Estimated by a model fitted to DFT

crystal & theory & remark & result \\
\hline
Pmmn Cu3Sn(001) on I4/mmm Ba2SnO4(001) & ML-estimated r²SCAN+rVV10 & this method failed a lab check: work of separation & separation work 0.9 J m-2 \\
P6$_{3}$/mmc C(0001) grown on I4/mmm NbGa$_{3}$(112) & ML-estimated r²SCAN+rVV10 & - & separation work 0.26 J m-2 \\
I4/mmm In(110) grown on I$\bar{4}$2d AgGaSe$_{2}$(101) & ML-estimated r²SCAN+rVV10 & this method failed a lab check: work of separation & separation work 0.82 J m-2 \\
Pm$\bar{3}$m HoTl(110) grown on Cmc2$_{1}$ Ge$_{2}$ON$_{2}$(100) & ML-estimated r²SCAN+rVV10 & this method failed a lab check: work of separation & separation work 3.31 J m-2 \\
Pm$\bar{3}$m ScPd$_{3}$(100) grown on Fd$\bar{3}$m TiW(100) [bcc (100)] & ML-estimated r²SCAN+rVV10 & - & separation work 4.2 J m-2 \\
P4$_{1}$2$_{1}$2 SiO$_{2}$(001) grown on Fmmm Cs$_{2}$P$_{3}$(001) & ML-estimated r²SCAN+rVV10 & - & separation work 0.73 J m-2 \\
P4/mbm YB$_{4}$(001) grown on Fd$\bar{3}$m LuRh$_{2}$(100) & ML-estimated r²SCAN+rVV10 & - & separation work 4.57 J m-2 \\
I4/mmm Ba$_{3}$In$_{2}$O$_{6}$(001) grown on R$\bar{3}$m RbHoS$_{2}$(0001) & ML-estimated r²SCAN+rVV10 & - & separation work 0.24 J m-2 \\
Cmcm CrB(010) on Fd-3m ScNi2(111) & ML-estimated r²SCAN+rVV10 & - & separation work 4.98 J m-2 \\
Pm-3m ThTe(100) on Fm-3m NdTe(100) & ML-estimated r²SCAN+rVV10 & - & separation work 1.58 J m-2 \\
Pm-3m HoHg(110) on Im-3m Na(111) & ML-estimated r²SCAN+rVV10 & - & separation work 0.94 J m-2 \\
P63/mmc Cd(0001) on P63/mmc Zr2InN(0001) & ML-estimated r²SCAN+rVV10 & - & separation work 2.44 J m-2 \\
I4/mmm Y$_{2}$BiO$_{2}$(103) grown on Fm$\bar{3}$m La(100) & ML-estimated r²SCAN+rVV10 & - & separation work 1.66 J m-2 \\
R$\bar{3}$m CuAlO$_{2}$(01$\bar{1}$2) grown on P$\bar{4}$m2 AlInAs$_{2}$(112) [zincblende (110)] & ML-estimated r²SCAN+rVV10 & - & separation work 0.92 J m-2 \\
Pnma PdGe(111) on P63/mmc Tc(10-10) & ML-estimated r²SCAN+rVV10 & - & separation work 3.77 J m-2 \\
Sc(0001) coating on K2NiF4-structured Sr$_{2}$TiO$_{4}$(001) & ML-estimated r²SCAN+rVV10 & this method failed a lab check: a work of adhesion's change between two substrates & ideal work of separation (W$_{sep}$) 1.75 J m-2 \\
Cmce Ba2PdF6(100) on P4/nmm BiOI(001) & ML-estimated r²SCAN+rVV10 & - & separation work 0.12 J m-2 \\
Pm$\bar{3}$m SrTl(110) grown on P6$_{3}$/mmc Ti$_{2}$AlC(0001) & ML-estimated r²SCAN+rVV10 & - & separation work 2.31 J m-2 \\
Im$\bar{3}$m K(100) grown on P6$_{3}$/mmc TaS$_{2}$(0001) & ML-estimated r²SCAN+rVV10 & - & separation work 1.55 J m-2 \\
Pm$\bar{3}$n Cr$_{3}$Si(110) grown on Fm$\bar{3}$m BaF$_{2}$(110) & ML-estimated r²SCAN+rVV10 & this method failed a lab check: work of separation & separation work 1.23 J m-2 \\
P$\bar{6}$m2 WN(0001) grown on Fm$\bar{3}$m Ag(111) & ML-estimated r²SCAN+rVV10 & - & separation work 3.53 J m-2 \\
C2/m TaSb$_{2}$(001) grown on P$\bar{3}$1m SrSb$_{2}$O$_{6}$(10$\bar{1}$1) & ML-estimated r²SCAN+rVV10 & this method failed a lab check: work of separation & separation work 3.07 J m-2 \\